Estimated by a model fitted to DFT

compound & functional & remark & work of separation [J/m²] \\
\hline
ZrGe(010) on ScRh$_3$(100) & ML-predicted r2SCAN+rVV10 & - & 4.33 \\
WC(10$\bar{1}$1) on YCuS$_2$(001) & ML-predicted r2SCAN+rVV10 & this method failed a lab check: work of separation & 1.43 \\